Values estimated by a neural network for known or invented materials (not calculations)

- MgSnAs2 (magnesium tin arsenide) (space group I-42d, No. 122), tellurium replacing arsenic (Te_{As}): ML-r²SCAN+rVV10 with HSE06 band edges (remark: further charges may be stable) (0/+) level relative to the valence band maximum 1.24 eV
- HfSnSe3 (space group Pnma), Se vacancy: ML-DD-RSH-CAM (remark: further charges may be stable) (0/+) level relative to the valence band maximum 0.80 eV
- ordered In0.5Ga0.5P (space group R3m, No. 160), oxygen replacing phosphorus (O_{P}): ML-r²SCAN with HSE06 band edges (remark: further charges may be stable) (0/+) level relative to the valence band maximum 1.18 eV
- ordered InAs0.25P0.75 (space group P-43m, No. 215), arsenic-on-indium antisite (As_{In}): ML-DD-RSH-CAM (remark: further charges may be stable) (0/+) level relative to the valence band maximum 0.95 eV
- VCl·H2O (space group Cmcm, No. 63), oxygen interstitial (O_{i}): ML-HSE06 hybrid DFT (remark: further charges may be stable) (0/+) level relative to the valence band maximum 0.58 eV
- LaZr2O6(IO3) (space group Pbcm, No. 57), oxygen vacancy (V_{O}): ML-r²SCAN with HSE06 band edges (remark: further charges may be stable) (0/+) level relative to the valence band maximum 1.58 eV
- ordered InAs0.5P0.5 (space group I-42d, No. 122), silicon replacing phosphorus (Si_{P}): ML-DD-RSH-CAM (remark: further charges may be stable) (0/+) level relative to the valence band maximum 0.01 eV
- RbCrOsO6 (rubidium chromium osmium oxide) (space group P312, No. 149), rubidium interstitial (Rb_{i}): ML-r²SCAN with HSE06 band edges (remark: further charges may be stable) (0/+) level relative to the valence band maximum 1.46 eV